Rough figures, taken from calculations and perturbed at random.

Turning to fluorine substituting for oxygen adjacent to strontium substituting for lanthanum in rhombohedral LaAlO3 (R-3c, No. 167), the approximate r2SCAN meta-GGA ΔE relative to the closest pair (lowest found, q = 0, d = 4.74 Å) amounts to about 0.0 eV.
Result for a vacancy of Mg next to a vacancy of O in MgO (Fm-3m), approximate r2SCAN meta-GGA level, ΔE relative to the closest pair (lowest found, q = 0, d = 4.7 Å): about 1.1 eV.
The approximate r2SCAN meta-GGA result for the ΔE relative to the closest pair (lowest found, q = -1, d = 4.56 Å) of Hf on Zr's site next to La on Zr's site in monoclinic ZrO2 (P21/c) is 0.15 eV.
Note on oxygen substituting for nitrogen adjacent to zinc substituting for gallium in hexagonal GaN: ΔE relative to the closest pair (lowest found, q = 0, d = 4.54 Å) with approximate r2SCAN meta-GGA is 0.50 eV.
System: cadmium substituting for gallium adjacent to magnesium substituting for gallium in wurtzite GaN; functional: approximate r2SCAN meta-GGA; ΔE relative to the closest pair (lowest found, q = -2, d = 4.5 Å): about -0.35 eV.
This section concerns aluminum substituting for silicon adjacent to chlorine substituting for carbon in 4H-SiC, whose ΔE relative to the closest pair (lowest found, q = +2, d = 3.15 Å) in approximate r2SCAN meta-GGA is about 0.55 eV.
We report the approximate r2SCAN meta-GGA ΔE relative to the closest pair (lowest found, q = -2, d = 4.65 Å) for Al on Si's site next to La on Hf's site in HfSiO4 (I41/amd) (remark: Al_Si–La_Hf can rearrange into a lower defect) as -0.5 eV.
Next is F on O's site next to Ga on Hf's site in HfZrO4 (Pc, an ordered alloy), where approximate r2SCAN meta-GGA puts the ΔE relative to the closest pair (lowest found, q = 0, d = 4.74 Å) at 0.2 eV.
Estimated ΔE relative to the closest pair (lowest found, q = +2, d = 5.31 Å) for zirconium substituting for yttrium adjacent to zirconium substituting for yttrium in C-type Y2O3 (approximate r2SCAN meta-GGA): about 0.00 eV.
The approximate r2SCAN meta-GGA ΔE relative to the closest pair (lowest found, q = -2, d = 4.56 Å) for magnesium substituting for zinc adjacent to a zinc vacancy in zincite (ZnO) is -0.15 eV.
